| Crystal | Symmetry | Case | Method | Remark | Result |
|---|---|---|---|---|---|
| Y3ScMn4Cu4Ni12 | P4/nmm | - | ML-r²SCAN | - | Curie Weiss temperature 417 K |
| MnMo<sub>20</sub>Al<sub>2</sub>Ru<sub>7</sub> | I-42m | - | ML-r²SCAN | - | lead of parallel spins over the best other order -4 meV per magnetic atom |
| MnAgCl<sub>6</sub> | C2 | - | ML-r²SCAN+U+rVV10 | - | predicted least direct gap 0.38 eV |
| SrCoMg2 | Cmcm | - | ML-r²SCAN | - | elastic constant (C11) 63 GPa |
| Ba<sub>3</sub>CaSnBi<sub>2</sub>O<sub>9</sub> | P2<sub>1</sub> | - | ML-r²SCAN | - | net moment 0.000 μB per atom |
| MgSbO<sub>3</sub> | Pnma | 300 K | ML-r²SCAN | - | frequency below which heat is carried (90%) 262 cm-1 |
| Ag2MgSnTe4 | I-42m | - | ML-r²SCAN and r²SCAN+rVV10 | - | highest polar longitudinal frequency 255 cm-1 |
| Y<sub>4</sub>SiTe<sub>3</sub> | Cmmm | - | ML-r²SCAN | - | interband ε2 (1 eV) 5.27 |
| La<sub>4</sub>Sc<sub>2</sub>Si<sub>3</sub> | Amm2 | - | ML-r²SCAN | - | states at Fermi level 0.66 per eV per atom |
| RuO<sub>2</sub> (100)/RbTmO<sub>2</sub> (10-14) Schottky contact, lattice match 3 | - | - | ML-r²SCAN+rVV10 with HSE06 band edges | this method failed a lab check; 4f levels left out | hole barrier 1.45 eV |
| YMg<sub>2</sub>SiN | P4/mmm | - | ML-r²SCAN | - | lowest plasma frequency 0.94 eV |
| Ba2Sr5Ca2 | C2/m | - | ML-r²SCAN | - | cohesive energy with spin-orbit coupling 1.92 eV/atom |
| NiAl (110)/TiS<sub>2</sub> (0001) Schottky contact | - | - | ML-r²SCAN+rVV10 with HSE06 band edges | this method failed a lab check | hole barrier 0.36 eV |
| Li<sub>2</sub>C<sub>2</sub> | I4<sub>1</sub>/acd | - | ML-r²SCAN | - | gap slope with pressure -63 meV/GPa |
| BeZnSi<sub>2</sub>P<sub>4</sub> | I-4 | - | ML-r²SCAN | - | largest thickness coupling k2 0.03 % |
| BaSrPt | P3m1 | - | ML-r²SCAN+rVV10 | - | daylight through a 10 nm film 59.7 % |